These calculated values have been blurred a little, so none is exact.

For P in place of Ge at the interface of GaAs on Ge(001) (1.55×10¹⁴ per cm²), approximate r²SCAN gives the solute segregation energy ΔE_seg referenced to a bulk-like site in Ge as about -0.13 eV.
If approximate HSE06+SOC is used for the Sn-on-Si defect in atomic layer 2 (site 1, next to 4 Si atoms) of the Si/amorphous Mo0.33Si0.67 junction, sample 2, the resulting ΦBn shift is about -0.09 eV.
For the 2D heterostructure GeI2/PtSe2 (remark: this method failed a lab check: barrier for holes), we find the approximate r2SCAN+rVV10 with HSE06 band edges valence band lineup (PtSe2 measured from GeI2) to be about 0.51 eV.
The entry for substitutional Sb on Ge or Si sites at the Si0.75Ge0.25/Si(001) interface (at a coverage of 1.69 × 10¹⁴ atoms cm⁻²) (remark: the alloy is an ordered stand-in) records the approximate HSE06 E(solute at interface) − E(solute in bulk Si0.75Ge0.25) as 0.02 eV.
The entry for S_O–Ca_Hf in monoclinic HfO2 (P2_1/c, #14) records the approximate HSE06 metastable (3+/2+) defect level below the bottom of the conduction band as about 4.69 eV.
For the free energy of solute segregation to grain boundaries for a solid solution of silicon in silver at a temperature of 550 K, the approximate r²SCAN value is -0.67 eV.
Approximate r2SCAN+rVV10 with HSE06 band edges predicts the conduction band lineup (HfSSe measured from WS2) for the 2D heterostructure HfSSe/WS2 to be -0.81 eV.
Property: E(solute at interface) − E(solute in bulk In0.5Ga0.5P); system: C replacing As or P at the interface of In0.5Ga0.5P grown on GaAs(001) (at a coverage of 0.78 × 10¹⁴ atoms cm⁻²); approximate r²SCAN value: about -0.25 eV.
Going by approximate HSE06, the energy of the highest-lying transition state in which the impurity atom moves for S migration by the vacancy mechanism in AlN (P63mc, wurtzite, on N's site, paired with a vacancy of N, charge +2) (remark: The guest and the vacancy have formal charges of one sign, so they may repel, and be kept together only by the definition) should be 4.55 eV.
Based on approximate r²SCAN, the (2+/0) defect level above the top of the valence band for C on P's site next to a vacancy of P in zinc-blende InP (F-43m) is estimated at -0.08 eV.
The short answer is that the approximate HSE06 conduction band lineup (Ge measured from Si0.25Ge0.75) for the interface of Ge on Si0.25Ge0.75(001) (remark: the alloy is an ordered stand-in) is 0.24 eV.
Property: (+/0) defect level above the top of the valence band; system: Sc on Si's site next to interstitial C in 4H-SiC (P63mc); approximate r²SCAN value: 0.8 eV.
The approximate r2SCAN (VASP, unrelaxed) functional places the energy change on segregation from the bulk for As for Si in plane 3 (site 2, with 2 Ge and 2 Si as neighbours) at a contact of amorphous Ti0.62(Si,Ge)0.38 on Si0.5Ge0.5, sample 1 at -0.8 eV.
Question: For V_S–O_S in 2H-WS2, what is the lowest energy found at a separation of 4.44 Å relative to the nearest-neighbor pair (charge state 0) in approximate r²SCAN? Answer: 0.13 eV.
Turning to the S-on-Si defect in atomic layer 3 (site 2, next to 4 Si atoms) of the Si/amorphous Ti0.50Si0.50 junction, sample 21, the approximate r2SCAN (VASP, relaxed, k points: 4) energy change on segregation from the bulk amounts to about -1.37 eV.
For V_O–Zr_Ga in beta-Ga2O3, the E_bind (positive if bound) for neutral defects expected from approximate HSE06 is about -0.38 eV.
